Values estimated by a neural network for possibly hypothetical materials (not calculations).

At the ML-DFT (r2SCAN) level, BaSnPt$_2$O$_6$ (010) in Cmcm shows an E$_{vac}$ − E$_{VBM}$ of 2.07 eV. At the ML-r²SCAN, quasi-harmonic to first order level, NaLiTi$_8$H$_5$F$_5$ in Pmma shows an average linear CTE at room temperature (r2SCAN) of 14.9 ppm/K. At the ML-r²SCAN with HSE06 band edges level, InAlP$_2$(001) contacted by NiB (remark: this method failed a lab check) shows an electron injection barrier of 1.14 eV. According to ML-DFT (r2SCAN), YSb on H-terminated diamond(111) has an areal energy density of the interface of 0.09 J m-2. According to ML-hybrid DFT (HSE06), Sr$_2$ScAlO$_5$ in Ima2 has an E$_{form}$ of -3.23 eV atom⁻¹. According to ML-hybrid DFT (HSE06), F-site O (O$_{\mathrm{F}}$) in CaAg$_2$F$_8$ in I422 (remark: further charges may be stable) has an acceptor ionization energy (-/0) of 3.40 eV. At the ML-r²SCAN+rVV10 with HSE06 band edges level, the orthorhombic Ca$_2$Sn(001)/orthorhombic Bi$_2$SiO$_5$(100) interface shows a VBM of Ca$_2$Sn relative to Bi$_2$SiO$_5$ of 3.24 eV. At the ML-r²SCAN+rVV10 level, Mn in dilute solid solution in Sb in R$\bar{3}$m shows a solution energy relative to the elemental solute of 0.63 eV. According to ML-HSE06 with spin–orbit coupling, a CdSe/In$_{0.6875}$Ga$_{0.3125}$As$_{0.3125}$P$_{0.6875}$ heterostructure, strained to CdS$_{0.375}$Te$_{0.625}$ (110) (remark: this method failed a lab check) has a CBM of In$_{0.6875}$Ga$_{0.3125}$As$_{0.3125}$P$_{0.6875}$ relative to CdSe of -0.26 eV. According to ML-r²SCAN+rVV10 with HSE06 band edges, the tetragonal PdHg(110)/rhombohedral LiTaO$_3$(11$\bar{2}$0) contact (remark: this method failed a lab check) has an electron injection barrier of 1.24 eV. At the ML-DFT (r2SCAN) level, Sr$_2$Ga$_4$AlSn$_3$ in P$\bar{4}$m2 shows a bulk modulus of 50.4 GPa. According to ML-hybrid DFT (HSE06), titanite-type CaAlTaO$_5$ has an estimated band gap of 5.57 eV. According to ML-DFT (r2SCAN), Er$_3$O$_2$F$_5$ (100) in Pnma (from the bulk band edges) (remark: 4f levels left out) has an E$_{vac}$ − E$_{VBM}$ of 7.42 eV. At the ML-r²SCAN+U level, AgZnCa2F8 in C2/m shows a modulus of elasticity in shear of 27.9 GPa. At the ML-DFT (r2SCAN) level, crystalline TiZrC$_2$ on a-HfO$_2$ (remark: a learned potential made the glass; this method failed a lab check) shows an effective work function (EWF) of 4.69 eV. According to an ML model of a dielectric-dependent hybrid with spin–orbit coupling, AgNbO3/Sr0.5Ca0.5HfO3 on Ba0.5Sr0.5TiO3(001) (remark: this method failed a lab check) has a CBM of Sr$_{0.5}$Ca$_{0.5}$HfO$_3$ relative to AgNbO$_3$ of 3.03 eV. At the ML-r²SCAN+rVV10 level, amorphous As54Zn28Sn18 oxide (remark: a learned potential made the glass) shows a density ρ of 5.00 g/cc. At the ML-r²SCAN+rVV10 with HSE06 band edges level, the hexagonal HfB$_2$(10$\bar{1}$1)/skutterudite CoSb$_3$(110) contact (remark: this method failed a lab check) shows an electron injection barrier of 0.62 eV. At the ML model of a learned potential level, amorphous 87TiO$_2$–13SiO$_2$ (mol%) shows a density ρ of 4.01 g/cc. According to ML-r²SCAN+rVV10 with HSE06 band edges, the tetragonal ZnSnAs$_2$(101)/tetragonal GeO$_2$(100) interface has a VBM of ZnSnAs$_2$ relative to GeO$_2$ of 3.65 eV. At the ML-DFT (r2SCAN) level, YPdPtIn (10$\bar{1}$0) in P6$_3$mc shows an E$_{surf}$ of 1.31 J m-2. At the ML-DD-RSH-CAM level, Ca-site Li (Li$_{\mathrm{Ca}}$) in CaZn$_7$O$_8$ in P3m1 (remark: further charges may be stable) shows an acceptor ionization energy (-/0) of 1.78 eV. According to ML-r²SCAN with HSE06 band edges, Al-site Mg (Mg$_{\mathrm{Al}}$) in BeAlPO in R3m (remark: further charges may be stable) has an acceptor ionization energy (-/0) of 0.34 eV. At the ML-DFT (r2SCAN) level, IrMg on a-HfO$_2$ (remark: a learned potential made the glass) shows a rigid work of separation of 2.73 J m-2.